Surrogate-model predictions

{"compound": "diamond cubic Si", "space_group": "Fd-3m, cubic", "system": "substitutional niobium adjacent to substitutional tungsten", "method": "ML-predicted HSE06", "remark": "shallow levels aren't counted", "charge-state transition level (+1/+2) referenced to the VBM [eV]": 0.4}
{"compound": "low quartz (SiO2)", "system": "gallium at the silicon position adjacent to vanadium at an interstitial site", "method": "estimated HSE06", "pair binding energy (positive if bound) for neutral defects [eV]": 5.7}
{"compound": "wurtzite BeO", "space_group": "P63mc", "system": "C on O's site next to Ta on Be's site", "method": "ML-predicted HSE06", "pair binding energy (positive if bound) for C_O^{-1} + Ta_Be^{+1} ⇌ (C_O–Ta_Be)^{0} [eV]": 3.76}
{"compound": "ZnTe", "space_group": "F-43m", "system": "Al migration by the interstitial mechanism, zinc-blende, charge +3", "method": "surrogate HSE06", "migration barrier [eV]": 1.1}
{"compound": "wurtzite AlN", "system": "arsenic at the nitrogen position adjacent to magnesium at the aluminum position", "method": "estimated HSE06", "pair binding energy (positive if bound) for n-type limit, E_F = E_c [eV]": -0.12}
{"compound": "orthorhombic HfO2", "space_group": "Pca21, orthorhombic", "system": "lutetium at the hafnium position adjacent to titanium at the hafnium position", "method": "surrogate HSE06", "pair binding energy (positive if bound) for Lu_Hf^{0} + Ti_Hf^{0} ⇌ (Lu_Hf–Ti_Hf)^{0} [eV]": 0.24}
{"compound": "rutile GeO2", "space_group": "P42/mnm, tetragonal", "system": "calcium at the germanium position adjacent to vanadium at an interstitial site", "method": "ML-HSE06", "remark": "shallow levels aren't counted", "charge-state transition level (0/+1) referenced to the VBM [eV]": 2.86}
{"compound": "anatase (TiO2)", "system": "iron at the titanium position adjacent to gallium at the titanium position", "method": "surrogate HSE06", "remark": "shallow levels aren't counted", "charge-state transition level (−2/−1) under the CBM [eV]": 2.09}
{"compound": "4H-SiC", "space_group": "P63mc", "system": "Ti on C's site next to interstitial Co", "method": "surrogate HSE06", "remark": "shallow levels aren't counted", "acceptor ionization energy (−1/0) [eV]": 3}
{"compound": "A-La2O3", "system": "germanium at the lanthanum position adjacent to lithium at the lanthanum position", "method": "ML-HSE06", "remark": "shallow levels aren't counted", "charge-state transition level (−3/−1) referenced to the VBM [eV]": 3.6}
{"compound": "zinc-blende SiGe", "system": "indium at the germanium position adjacent to tin at the germanium position, an ordered alloy", "method": "ML-HSE06", "pair binding energy (positive if bound) for neutral defects [eV]": -0.02}
{"compound": "monoclinic ZrO2", "system": "interstitial boron (B_i) diffusion, q = -1", "method": "ML-r2SCAN", "migration barrier [eV]": 1.68}
{"compound": "diamond-cubic Ge", "system": "tellurium–vacancy pair", "method": "surrogate HSE06", "pair binding energy (positive if bound) for neutral defects [eV]": 3.06}
{"compound": "wurtzite ZnO", "system": "interstitial phosphorus (P_i) diffusion, q = -1", "method": "ML-r2SCAN", "migration barrier [eV]": 1.14}
{"compound": "theta-Al2O3", "system": "phosphorus at the aluminum position adjacent to titanium at the aluminum position", "method": "ML-predicted HSE06", "remark": "shallow levels aren't counted", "charge-state transition level (−2/−1) referenced to the VBM [eV]": 5.76}
{"compound": "cubic C", "space_group": "Fd-3m, cubic", "system": "substitutional boron adjacent to substitutional manganese", "method": "ML-estimated HSE06", "pair binding energy (positive if bound) for neutral defects [eV]": 4.08}
{"compound": "zinc-blende AlAs", "space_group": "F-43m, cubic", "system": "lanthanum at the aluminum position adjacent to phosphorus at the arsenic position", "method": "estimated HSE06", "pair binding energy (positive if bound) for neutral defects [eV]": 0.21}
{"compound": "zinc-blende GaSb", "system": "interstitial bromine (Br_i) diffusion, q = +1", "method": "ML-estimated r2SCAN", "migration barrier [eV]": 1.06}
{"compound": "wurtzite GaN", "space_group": "P63mc, hexagonal", "system": "gallium self-interstitial adjacent to a gallium self-interstitial", "method": "surrogate HSE06", "pair binding energy (positive if bound) for Ga_i^{+1} + Ga_i^{+1} ⇌ (Ga_i–Ga_i)^{+2} [eV]": 0.58}
{"compound": "β-Si3N4", "system": "phosphorus at the silicon position adjacent to tin at the silicon position", "method": "ML-HSE06", "remark": "shallow levels aren't counted", "charge-state transition level (−5/−3) referenced to the VBM [eV]": 5.63}
{"compound": "hafnon (HfSiO4)", "system": "beryllium at the silicon position adjacent to lanthanum at the silicon position", "method": "ML-predicted HSE06", "pair binding energy (positive if bound) for Be_Si^{-1} + La_Si^{0} ⇌ (Be_Si–La_Si)^{-1} [eV]": 1.63}
{"compound": "h-BN", "space_group": "P63/mmc", "system": "C on B's site next to interstitial Cr", "method": "ML-estimated HSE06", "remark": "shallow levels aren't counted", "acceptor ionization energy (−1/0) [eV]": 4.97}
{"compound": "c-In2O3", "system": "zirconium at the indium position adjacent to iron at an interstitial site", "method": "ML-predicted HSE06", "pair binding energy (positive if bound) for Zr_In^{+1} + Fe_i^{0} ⇌ (Zr_In–Fe_i)^{+1} [eV]": 0.02}
{"compound": "cuprite Cu2O", "system": "aluminum at the copper position adjacent to nitrogen at an interstitial site", "method": "ML-HSE06", "remark": "shallow levels aren't counted", "charge-state transition level (0/+1) referenced to the VBM [eV]": 1.43}